Rough figures, taken from calculations and perturbed at random

approximate HSE06 run on monoclinic HfO2, complex of sulfur in place of one oxygen atom and substitutional tantalum on the hafnium sublattice (remark: a level of S_O–Ta_Hf may be missing) finished: binding energy for E_F pinned at mid-gap = 0.06 eV